Estimates from a network trained on simulations for real and hypothetical materials (not first-principles results).

ML-r²SCAN+rVV10 run on Fm-3m Ag(110) on Im-3m Li(110) (remark: this method failed a lab check) finished: work of separation = 1.8 J/m²